the Th4Mg3Mn12C7N9(001) surface (I4mm, tetragonal) was studied in ML-r²SCAN, where its work function φ equals 2.78 eV.

Within ML-evGW0, ThGeTe4O12 (Cmc2_1, orthorhombic) is found to have an estimated bandgap energy of 5.64 eV.

Within ML-r²SCAN+rVV10, arsenene monolayer on a Cu (100) electrode is found to have a rigid work of separation of 1.23 J/m^2.

ordered CaTe0.75S0.25 (P2/c, monoclinic) was studied in ML-r²SCAN+rVV10, where its valence-band hole effective mass equals 0.62 m_0.

Within ML-r²SCAN, V2Ga4Ni4Ge (Pbam, orthorhombic) is found to have an estimated bandgap energy of 0.00 eV.

Indium vacancy (v_In) diffusion in In6Ge4O17 (P2/c, monoclinic) (ion charge: 3, path: the easiest) was studied in ML-HSE06 on a learned potential's paths, where its migration barrier equals 1.92 eV.

a 4H-SiC channel with an a-ZrO0.44N1.04 dielectric was studied in ML-r²SCAN with hybrid band edges (remark: a learned potential made the glass; this method failed a lab check), where its barrier height for electrons going from 4H-SiC to Zr1O0.44N1.04 equals -0.70 eV.

Within ML-HSE06 with spin–orbit coupling, the Ge0.84375Si0.15625–Si heterointerface on Ge(001) (remark: this method failed a lab check) is found to have a barrier height for holes going from Si0.15625Ge0.84375 to Si of 0.42 eV.

Within ML-r²SCAN, quasi-harmonic to first order, Hf5Bi4 (I4/m, tetragonal) is found to have a mean linear thermal expansion coefficient at 300 K from r2SCAN of 11.0 ×10⁻⁶ K⁻¹.

Within ML-HSE, the (010) surface of BeSbF5 (Pbcm) (from the bulk band edges) is found to have an E_vac − E_VBM of 9.03 eV.

Within ML-r²SCAN+rVV10, amorphous Bi2O3–WO3 (43.9 mol% Bi2O3, 56.1 mol% WO3) (remark: a learned potential made the glass) is found to have a Young's modulus of 41.2 GPa.

Pt/Ni site exchange in Cs4NiPtAs4 (P-1, triclinic) (charge: 0) was studied in ML-r²SCAN+rVV10, where its ΔE for site exchange of a nearby atom pair equals 0.68 eV.